Li2Mg2(SO4)3 (Pbcn), copper incorporated on the magnesium sublattice by ML-r2SCAN with HSE06 band edges (remark: further charges may be stable) → transition level above valence band (0/-1) 4.1 eV
a-Si-B-La-O (cation ratio Si:B:La = 88:7:5) by ML-r2SCAN (remark: a learned potential made the glass) → static dielectric constant 4.4
Al3Sc(111) on InTaO4(010) (wolframite structure) by ML-r2SCAN+rVV10 (remark: this method failed a lab check) → work of separation 1.8 J/m²
MgZrO3 (P-43m), (311) surface, from the bulk band edges by ML-r2SCAN → ionization potential 6.8 eV
BaNTeO6 (P-31m) by ML-r2SCAN → hole mass 8 m_e
Li2HgGeTe4 (I-42m) by ML-PBEsol → shear modulus 11 GPa
Ca10PtRh3 (P-3) by ML-r2SCAN → resistivity at 300 K 38 μΩ cm
AlP0.375Sb0.625/InN on InP(001) by ML-HSE06 with spin–orbit coupling (remark: this method failed a lab check) → hole barrier from the first layer into the second 0.2 eV
Cu2C5NH4SCl (Pc) by ML-r2SCAN → mean electron mass 3 electron masses
V4Pd (Fmmm) by ML-PBEsol → resistivity at 300 K 34 μΩ cm
β-AlGaO3/β-(AlxGa1−x)2O3 (x = 0.75) interface, coherently strained to (010)-oriented β-Ga2O3 by an ML model of a dielectric-dependent hybrid with spin–orbit coupling (remark: this method failed a lab check) → hole barrier from the first layer into the second 0.1 eV
a-S-Si-Sb (13 at.% Si and 9 at.% Sb, balance S) by ML-r2SCAN+D3 (remark: a learned potential made the glass) → estimated gap without tail states 2.1 eV